Q: What does ML-r2SCAN with HSE06 band edges give for the ScNiGa2/O-terminated diamond(001) interface (remark: this method failed a lab check)?
A: The Schottky barrier to the conduction band is 3.5 eV.

Q: What does ML-r2SCAN with HSE06 band edges give for the Ta3B4/Si(111) interface (remark: this method failed a lab check)?
A: The Schottky barrier to the conduction band is 0.6 eV.

Task: estimate the ML-r2SCAN with HSE06 band edges result for the Zr3Si2/c-BN(110) interface (remark: this method failed a lab check).
Answer: Schottky barrier to the conduction band 2.9 eV

Q: What does ML-r2SCAN with HSE06 band edges give for NbSi2 on β-Ga2O3(100) (remark: this method failed a lab check)?
A: The Schottky barrier to the conduction band is 0.4 eV.

Task: estimate the ML-r2SCAN with HSE06 band edges result for the YIr2/CdTe(110) interface (remark: this method failed a lab check).
Answer: Schottky barrier to the conduction band -0.1 eV

Q: What does ML-r2SCAN with HSE06 band edges give for the LaPd5/Ga2AsSb(001) interface (remark: this method failed a lab check)?
A: The Schottky barrier to the conduction band is 0.1 eV.

Task: estimate the ML-r2SCAN with HSE06 band edges result for the ScZn/CdZnTe2(001) interface (remark: this method failed a lab check).
Answer: Schottky barrier to the conduction band 0.5 eV

Task: estimate the ML-r2SCAN with HSE06 band edges result for the RuGa/Si(111) interface, with In segregated at the interface (remark: this method failed a lab check).
Answer: Schottky barrier to the conduction band 0.7 eV

Q: What does ML-r2SCAN with HSE06 band edges give for the TaC/β-Ga2O3(100) interface (remark: this method failed a lab check)?
A: The Schottky barrier to the conduction band is 0.0 eV.

Task: estimate the ML-r2SCAN with HSE06 band edges result for MoSi2 on AlGaN2(0001) (remark: this method failed a lab check).
Answer: Schottky barrier to the conduction band 2.0 eV

Q: What does ML-r2SCAN with HSE06 band edges give for the IrGe/β-Ga2O3(100) interface (remark: this method failed a lab check)?
A: The Schottky barrier to the conduction band is 0.6 eV.

Q: What does ML-r2SCAN with HSE06 band edges give for the V2B3/GaSb(001) interface (remark: this method failed a lab check)?
A: The Schottky barrier to the conduction band is 0.4 eV.

Q: What does ML-r2SCAN with HSE06 band edges give for the WIr3/Si(111) interface (remark: this method failed a lab check)?
A: The Schottky barrier to the conduction band is 0.7 eV.

Task: estimate the ML-r2SCAN with HSE06 band edges result for the Mg2La/β-Ga2O3(001) interface (remark: this method failed a lab check).
Answer: Schottky barrier to the conduction band -0.1 eV

Task: estimate the ML-r2SCAN with HSE06 band edges result for the YNi3/β-Ga2O3(100) interface (remark: this method failed a lab check).
Answer: Schottky barrier to the conduction band 0.1 eV

Task: estimate the ML-r2SCAN with HSE06 band edges result for ScGe on InGaAs2(001) (remark: this method failed a lab check).
Answer: Schottky barrier to the conduction band -0.3 eV

Task: estimate the ML-r2SCAN with HSE06 band edges result for the Nb3Pb/SiGe(110) interface (remark: this method failed a lab check).
Answer: Schottky barrier to the conduction band 0.6 eV

Task: estimate the ML-r2SCAN with HSE06 band edges result for the Zr2Cu/GaN(10-10) interface (remark: this method failed a lab check).
Answer: Schottky barrier to the conduction band 0.7 eV

Q: What does ML-r2SCAN with HSE06 band edges give for TaNi2Ga on SiGe(001) (remark: this method failed a lab check)?
A: The Schottky barrier to the conduction band is 0.6 eV.

Q: What does ML-r2SCAN with HSE06 band edges give for the Mo2B/GaSb(110) interface (remark: this method failed a lab check)?
A: The Schottky barrier to the conduction band is 0.2 eV.

Task: estimate the ML-r2SCAN with HSE06 band edges result for Sc2Pt on SiGe(110) (remark: this method failed a lab check).
Answer: Schottky barrier to the conduction band 0.5 eV

Q: What does ML-r2SCAN with HSE06 band edges give for the Fe3Si/GaN(10-10) interface (remark: this method failed a lab check)?
A: The Schottky barrier to the conduction band is 0.9 eV.

Task: estimate the ML-r2SCAN with HSE06 band edges result for the ZrAg/GaAs(001) interface (remark: this method failed a lab check).
Answer: Schottky barrier to the conduction band 0.4 eV

Q: What does ML-r2SCAN with HSE06 band edges give for the Ta2Ni/GaP(001) interface (remark: this method failed a lab check)?
A: The Schottky barrier to the conduction band is 1.2 eV.